Surrogate-model predictions

Task: estimate the estimated r²SCAN+rVV10 result for K2Se(110) covered by TaP(001) (remark: this method failed a lab check: work of separation).
Answer: W_sep 1.19 J/m2

Task: estimate the estimated r²SCAN+rVV10 result for P4/nmm CaHCl(001) on Pnma Sb2Se3(100).
Answer: W_sep 0.24 J/m2

Task: estimate the estimated r²SCAN+rVV10 result for LaMg(110) covered by Hf3Si2(100).
Answer: W_sep 2.46 J/m2

Q: What does estimated r²SCAN+rVV10 give for I4/mcm Ta2Ni(110) on I4/mmm NbPd3(112)?
A: The W_sep is 4.7 J/m2.

Task: estimate the estimated r²SCAN+rVV10 result for KZnF3(110) covered by Nb2O5(100).
Answer: W_sep 0.88 J/m2

Task: estimate the estimated r²SCAN+rVV10 result for I4/mmm SrGa4(112) on F-43m ScPdSb(100) (remark: this method failed a lab check: work of separation).
Answer: W_sep 1.72 J/m2

Q: What does estimated r²SCAN+rVV10 give for trigonal La2O3(01-11) covered by HfTe5(010) (remark: this method failed a lab check: work of separation)?
A: The W_sep is 0.39 J/m2.

Task: estimate the estimated r²SCAN+rVV10 result for P-6m2 MoP(0001) on Cmcm ZrGe2(010).
Answer: W_sep 4.78 J/m2

Q: What does estimated r²SCAN+rVV10 give for Zr3AlN(010) covered by Ti2InN(10-10)?
A: The W_sep is 1.9 J/m2.

Task: estimate the estimated r²SCAN+rVV10 result for P-43m Cu3VS4(110) on Immm Na2PtO2(001).
Answer: W_sep 0.95 J/m2

Q: What does estimated r²SCAN+rVV10 give for C2/m CuAl(10-1) on Pm-3m HoTl(110)?
A: The W_sep is 2.3 J/m2.

Task: estimate the estimated r²SCAN+rVV10 result for cubic C(111) covered by NbRh3(111) (remark: this method failed a lab check: work of separation).
Answer: W_sep 5.21 J/m2

Q: What does estimated r²SCAN+rVV10 give for Pm-3n W(110) on I-42m Cu2ZnSiTe4(110) (remark: this method failed a lab check: work of separation)?
A: The W_sep is 2.54 J/m2.

Task: estimate the estimated r²SCAN+rVV10 result for PtSi(100) covered by V2B3(010).
Answer: W_sep 4.09 J/m2

Q: What does estimated r²SCAN+rVV10 give for Mg(0001) covered by CoGe2(201)?
A: The W_sep is 1.86 J/m2.

Task: estimate the estimated r²SCAN+rVV10 result for PdAs2(110) covered by VN(100).
Answer: W_sep 1.21 J/m2

Task: estimate the estimated r²SCAN+rVV10 result for I4/mmm TiAl3(001) on P63/mmc AuSn(10-10).
Answer: W_sep 2.36 J/m2

Task: estimate the estimated r²SCAN+rVV10 result for CaGe2O5(10-1) covered by Y3Ge5(010) (remark: this method failed a lab check: work of separation).
Answer: W_sep 1.69 J/m2

Q: What does estimated r²SCAN+rVV10 give for K(110) on B2O3(01−11) (trigonal boria structure) (remark: this method failed a lab check: a work of adhesion's change between two substrates)?
A: The W_sep is 0.53 J/m2.

Task: estimate the estimated r²SCAN+rVV10 result for MoN(10-10) covered by hexagonal NbN(10-12).
Answer: W_sep 4.96 J/m2

Task: estimate the estimated r²SCAN+rVV10 result for I4/mcm Ta2Ni(110) on Pm-3m CsAu(100) (remark: this method failed a lab check: work of separation).
Answer: W_sep 1.86 J/m2

Q: What does estimated r²SCAN+rVV10 give for RuGe(110) covered by HoAuSn(110)?
A: The W_sep is 2.88 J/m2.

Q: What does estimated r²SCAN+rVV10 give for TmMg(110) covered by hexagonal La(0001)?
A: The W_sep is 1.91 J/m2.

Q: What does estimated r²SCAN+rVV10 give for TiRe(111) covered by YH2(111)?
A: The W_sep is 2.66 J/m2.